Within ML-HSE06 + SOC, a Zn₀.₄₃₇₅Cd₀.₅₆₂₅Se/Hg₀.₅Cd₀.₃₁₂₅Mg₀.₁₈₇₅Se heterostructure (substrate: Zn₀.₆₂₅Cd₀.₃₇₅Se(001)) (remark: this method failed a lab check) is found to have a hole barrier from the first layer into the second of -0.2 eV.
Within ML-r2SCAN, amorphous P59Ta41 (remark: a learned potential made the glass) is found to have a density of 9.6 g/cm³.
Within ML-r2SCAN+rVV10, the SrIn₂As₂ (0001) surface [#187] is found to have a surface energy of 1.0 J/m2.
Within ML-r2SCAN+rVV10, LiGaBr3 [P21/m] is found to have a bulk modulus of 18 GPa.